Surrogate-model predictions

wurtzite GaN, one Na atom in an interstitial position directly beside C on the N sublattice
functional: ML-estimated HSE06
binding energy at E_F = the valence band's top: -0.13 eV

bulk 2H-MoS2, nearest-neighbor pair of a C atom at an interstitial site and Mg replacing a Mo atom
functional: ML-estimated HSE06
energy gain upon Mg_Mo(-2) + C_i(+1) → Mg_Mo–C_i(-1): 2.69 eV

rhombohedral LaAlO3, Cu_La substitution next to K substituting for La
functional: surrogate HSE06
association energy for Cu_La(+1) + K_La(0) → Cu_La–K_La(+1): 1.03 eV

cuprite Cu2O, complex of Al in place of one Cu atom and substitutional Na on the Cu sublattice
functional: ML-predicted HSE06
stabilization energy of the pair in Al_Cu(0) + Na_Cu(0) → Al_Cu–Na_Cu(0): 0.09 eV